Yttrium incorporated on the titanium sublattice (Y_Ti) in TiSnO4 [Cmmm] was studied in an ML model of the study of a defect (r2SCAN, against HSE06's band edges) (remark: further charges may be stable), where its defect's formation energy in mid-gap, under the growth that favours it equals 1.76 eV.